1. SrB<sub>2</sub>S<sub>4</sub> in Cc: ML-DFT (r2SCAN) r2SCAN band gap without spin-orbit coupling 3.1 eV
2. LaYH24C22O16 in Cc: ML-DFT (r2SCAN) r2SCAN band gap without spin-orbit coupling 3.3 eV
3. lithium zinc phosphide (LiZnP) in Fddd: ML-DFT (r2SCAN) r2SCAN band gap without spin-orbit coupling 1.3 eV
4. Ba<sub>3</sub>Y<sub>2</sub>Bi<sub>2</sub>MoO<sub>12</sub> in P4mm: ML-DFT (r2SCAN) r2SCAN band gap without spin-orbit coupling 1.4 eV
5. Li<sub>4</sub>ThO<sub>4</sub> in Cmcm: ML-DFT (r2SCAN) r2SCAN band gap without spin-orbit coupling 4.4 eV
6. Na<sub>2</sub>NiO<sub>2</sub> in Cmc2<sub>1</sub>: ML-DFT (r2SCAN) r2SCAN band gap without spin-orbit coupling 1.8 eV
7. Cs<sub>2</sub>AuPS<sub>4</sub> in Pbcm: ML-DFT (r2SCAN) r2SCAN band gap without spin-orbit coupling 2.2 eV
8. Ir<sub>5</sub>H<sub>7</sub>F<sub>3</sub>N<sub>2</sub> in P2<sub>1</sub>/c: ML-DFT (r2SCAN) r2SCAN band gap without spin-orbit coupling 0.5 eV
9. RbGeAsO<sub>5</sub> in Pna2<sub>1</sub>: ML-DFT (r2SCAN) r2SCAN band gap without spin-orbit coupling 3.4 eV
10. Rb<sub>3</sub>Sc<sub>2</sub>Ag<sub>3</sub>Se<sub>9</sub>S<sub>6</sub> in Cmcm: ML-DFT (r2SCAN) r2SCAN band gap without spin-orbit coupling 1.2 eV
11. Li<sub>6</sub>BrCl<sub>5</sub> in P3m1: ML-DFT (r2SCAN) r2SCAN band gap without spin-orbit coupling 6.2 eV
12. PbHg2F8 in I-42m: ML-DFT (r2SCAN) r2SCAN band gap without spin-orbit coupling 1.0 eV